About these data: all values are estimated by a machine-learned model of the named method and are neither calculated nor measured. Some random noise has been added.

In ML-predicted HSE06, the pairing energy (isolated neutral defects minus neutral pair, positive if bound) associated with a defect pair in La2O3 (P-3m1) with one Au atom in place of a host La atom next to the W_i defect is 6.73 eV.
For a defect pair in wurtzite BeO with Br substituting for O next to one Te atom in place of a host O atom, the binding energy (drop in energy from two distant neutral defects to one neutral pair) expected from ML-predicted HSE06 is -0.88 eV.
Within the ML-predicted HSE06 approximation, the pairwise binding energy for a complex of F occupying one P site and Au at an interstitial site at nearest-neighbour separation in GaP (F-43m) (remark: all defects neutral) takes the value about 3.4 eV.
Using ML-predicted HSE06, we find that the pair stabilization energy (energy saved by combining two neutral defects into a neutral complex) for one Ru atom in an interstitial position in the first coordination shell of interstitial F in fluorite CeO2 is 2.7 eV.
According to ML-predicted HSE06, the pair binding strength (energy by which the neutral pair lies below its separate neutral constituents) for the Se_O substitutional defect paired with N occupying one O site at nearest-neighbour distance in ZrSiO4 (I41/amd) equals about 0.3 eV.
The table lists the ML-predicted HSE06 binding energy (energy released when two neutral defects form a neutral pair) for the Mo interstitial in the first coordination shell of a single Te atom replacing As in AlAs as 0.1 eV.
Going by ML-predicted HSE06, the pair binding strength (energy by which the neutral pair lies below its separate neutral constituents) for the nearest-neighbour pair of the Pd_i defect and the Li interstitial in orthorhombic Si2N2O should be about 1.81 eV.
When the nearest-neighbour configuration of Bi on the W sublattice and the H_Se substitutional defect in bulk 2H-WSe2 is treated with ML-predicted HSE06, the association energy (energy released on pairing, with all species neutral) is about 1.59 eV.
System: the nearest-neighbour configuration of a single Cr atom replacing Zn and Bi substituting for Zn in zinc-blende ZnTe; functional: ML-predicted HSE06; pair binding energy (energy of the isolated neutral defects minus that of the neutral pair): about 1.0 eV.
ML-predicted HSE06 puts the pairwise binding energy for the nearest-neighbour configuration of substitutional F on the C site and Nb on the C sublattice in C (Fd-3m) (remark: all defects neutral) at about 5.3 eV.
The short answer is that the ML-predicted HSE06 pair binding energy (energy of the isolated neutral defects minus that of the neutral pair) for Al substituting for Sn adjacent to the Li-on-Sn substitution in SnO2 (P42/mnm) is -0.1 eV.
In this work, the complex binding energy (sum of the two neutral formation energies minus that of the neutral pair) for the first-neighbour pair formed by substitutional Te on the Se site and a single Cu interstitial in bulk 2H-WSe2 at the ML-predicted HSE06 level is 0.2 eV.
Result for the first-neighbour pair formed by one Fe atom in place of a host Al atom and an interstitial Cr atom in AlN (P63mc), ML-predicted HSE06 level, pair binding strength (energy by which the neutral pair lies below its separate neutral constituents): 2.3 eV.
The short answer is that the ML-predicted HSE06 pair dissociation energy (energy needed to split the neutral pair into isolated neutral defects) for C at a site normally held by As directly beside the Sc_i defect in GaAs is 1.5 eV.
At the ML-predicted HSE06 level, the binding energy (cost of moving the two defects far apart, all species neutral) for the Mn_i defect and Si occupying one Hf site in adjacent positions in the monoclinic HfO2 lattice is 2.3 eV.
Based on ML-predicted HSE06, the binding energy (separated minus paired, all defects neutral) for the 1NN complex of the S-on-O substitution with Sn substituting for Hf in HfO2 (P21/c) is estimated at 0.9 eV.
For the pair binding energy (neutral charge states, negative if unbound) for a complex of one Re atom in place of a host Ca atom and the Ca vacancy at nearest-neighbour separation in fluorite CaF2, the ML-predicted HSE06 value is 7.4 eV.
